Rough figures, taken from calculations and perturbed at random

BN (F-43m), substitutional Ti on the B sublattice diffusing with a B vacancy in charge state -2, zinc-blende by approximate HSE06 => energy barrier for diffusion (excluding formation) (in all three dimensions) 4.88 eV